Surrogate-model predictions

[ML-estimated r2SCAN+rVV10] Pnma CaZrO3(100) on R-3m RbLaO2(10-14): work of separation = 1 J/m²
[ML-estimated r2SCAN+rVV10] Sc₂Si₂O₇(110) with a V(110) overlayer (remark: this method failed a lab check: a work of adhesion's change between two substrates): work of separation = 1.71 J/m²
[ML-estimated r2SCAN+rVV10] P63/mmc WS2(0001) on P4/nmm LaSF(001): work of separation = 0.29 J/m²
[ML-estimated r2SCAN+rVV10] tetragonal CoPt(100)/cubic TaIr₃(100): work of separation = 5.69 J/m²
[ML-estimated r2SCAN+rVV10] Cu3Au(111) on Ni2B(112) (CuAl2 structure) (remark: this method has passed no lab check, and failed one on pairs that react): work of separation = 3.46 J/m²
[ML-estimated r2SCAN+rVV10] Pm-3m LaSn3(100) on I4/m Ta4N5(001): work of separation = 2.02 J/m²
[ML-estimated r2SCAN+rVV10] Al(001) on Sn-ended Zr2SnC(0001) (211 MAX structure) (remark: this method has passed no lab check, and failed one on pairs that react): work of separation = 2 J/m²
[ML-estimated r2SCAN+rVV10] cubic TlBr(110)/tetragonal BaTiO₃(110): work of separation = 0.86 J/m²
[ML-estimated r2SCAN+rVV10] cubic Mo₃Ge(100)/tetragonal AgTaF₆(001) (remark: this method failed a lab check: work of separation): work of separation = 1.55 J/m²
[ML-estimated r2SCAN+rVV10] rutile CoF₂(110)/trigonal SnSe₂(0001): work of separation = 0.26 J/m²
[ML-estimated r2SCAN+rVV10] rock-salt KF(100)/orthorhombic InS(100): work of separation = 0.17 J/m²
[ML-estimated r2SCAN+rVV10] L12 HfIr₃(111)/bcc Li(110): work of separation = 2.66 J/m²
[ML-estimated r2SCAN+rVV10] I4/mcm Mo5Ge3(110) on P63/mmc Dy(0001): work of separation = 3.43 J/m²
[ML-estimated r2SCAN+rVV10] Ta-terminated ε-TaN-structured TaN(0001) with a Pb(001) overlayer (remark: this method has passed no lab check, and failed one on pairs that react): work of separation = 3.02 J/m²
[ML-estimated r2SCAN+rVV10] R-3m RbHoS2(10-11) on Pmc21 AlGaN2(010) [wurtzite (10-10)]: work of separation = 0.7 J/m²
[ML-estimated r2SCAN+rVV10] γ′-Cu₃Al(100)/trigonal Se(101̄0) (remark: this method failed a lab check: work of separation): work of separation = 1.26 J/m²
[ML-estimated r2SCAN+rVV10] Pm-3n V3Ge(110) on Im-3m Ta(110): work of separation = 5.2 J/m²
[ML-estimated r2SCAN+rVV10] bcc W(111)/tetragonal NbPd₃(001): work of separation = 4.89 J/m²
[ML-estimated r2SCAN+rVV10] MoB₂(011̄2) with a Ca(001) overlayer (remark: this method has passed no lab check, and failed one on pairs that react): work of separation = 2.44 J/m²
[ML-estimated r2SCAN+rVV10] B2 TiRe(111)/orthorhombic GeSe(001) (remark: this method failed a lab check: work of separation): work of separation = 2.86 J/m²
[ML-estimated r2SCAN+rVV10] cubic InAs(100)/cubic Ag₃PO₄(100): work of separation = 1.32 J/m²
[ML-estimated r2SCAN+rVV10] P-3m1 NiTe2(0001) on Fm-3m LaBi(100): work of separation = 0.85 J/m²
[ML-estimated r2SCAN+rVV10] rhombohedral NaLuS₂(0001)/monoclinic TiS₃(001): work of separation = 0.36 J/m²
[ML-estimated r2SCAN+rVV10] L-Mg₂NF(001)/orthorhombic PbZrO₃(001): work of separation = 2.59 J/m²